These calculated values have been blurred a little, so none is exact.

The table lists the approximate r2SCAN meta-GGA free energy of segregation to grain boundaries for the Al host with Ga solute at T = 450 K as -0.10 eV.
With the approximate r2SCAN meta-GGA functional, the free energy of segregation to grain boundaries for Ir in Cu at 750 K works out to -0.30 eV.
According to approximate r2SCAN meta-GGA, the free energy of segregation to grain boundaries for the W host with Ba solute at T = 450 K equals -3.28 eV.
In this work, the free energy of segregation to grain boundaries for the Cu host with Mg solute at T = 400 K at the approximate r2SCAN meta-GGA level is about -0.61 eV.
Within the approximate r2SCAN meta-GGA approximation, the free energy of segregation to grain boundaries for Sn in Au at 500 K takes the value about -0.3 eV.
The approximate r2SCAN meta-GGA prediction for the free energy of segregation to grain boundaries of In in Ag at 750 K is -0.28 eV.
The approximate r2SCAN meta-GGA result for the free energy of segregation to grain boundaries of the Co host with Br solute at T = 550 K is -1.4 eV.
The free energy of segregation to grain boundaries that approximate r2SCAN meta-GGA assigns to the Rh host with Mo solute at T = 500 K is about 0.06 eV.
We report the approximate r2SCAN meta-GGA free energy of segregation to grain boundaries for the Ru host with N solute at T = 400 K as -1.13 eV.
If you need the free energy of segregation to grain boundaries for the Ni host with Ti solute at T = 900 K, approximate r2SCAN meta-GGA gives about -0.5 eV.
The approximate r2SCAN meta-GGA value of the free energy of segregation to grain boundaries for the Ni host with Co solute at T = 400 K is about 0.1 eV.
The predicted free energy of segregation to grain boundaries for the Ni host with W solute at T = 700 K, using approximate r2SCAN meta-GGA, is -0.17 eV.
